Estimates, from a fitted model

# ML-estimated melting point [K]
Eu2Mg17, 935
BSeBr, 521
Co<sub>5</sub>Tb<sub>3</sub>Se<sub>12</sub>, 1390
CeNCl, 1612
PbAl<sub>2</sub>, 635
ZnFe<sub>3</sub>, 1445
MoBe<sub>2</sub>, 2279
YS<sub>0.707</sub>Mo<sub>0.303</sub>O<sub>0.015</sub>, 1955
CuBGe, 1042
SnRb<sub>3</sub>S<sub>3</sub>, 979
Cl<sub>4</sub>FeLi, 620
Mg<sub>3</sub>Ca<sub>4</sub>F<sub>14</sub>, 1374
MnNbF, 1628
TlNaSe<sub>2</sub>, 837
Fe<sub>2</sub>Nb<sub>3</sub>Ge<sub>3</sub>, 1864
AlO<sub>3</sub>Rh, 1831